{"formula": "glassy Si–Sc–Y–O–N (27 at.% Si, 5.3 at.% Sc, 3.2 at.% Y, 60 at.% O and 4.5 at.% N)", "xc": "ML-hybrid DFT (HSE06)", "remark": "a learned potential made the glass", "estimated band gap (tail states included) [eV]": 5.08}
{"formula": "Ca4Al6WO16", "sg": "I-4, no. 82", "xc": "ML-hybrid DFT (HSE06)", "heat of formation [eV per atom]": -3.07}
{"formula": "phenakite-type Li2MoO4", "case": "N incorporated on the O sublattice (N_{O})", "xc": "ML-hybrid DFT (HSE06)", "remark": "further charges may be stable", "(0/−) acceptor level above the valence band [eV]": 2.90}
{"formula": "PbHg2ZnF8", "sg": "Pbcm, no. 57", "xc": "ML-DFT (r2SCAN)", "estimated bandgap [eV]": 2.56}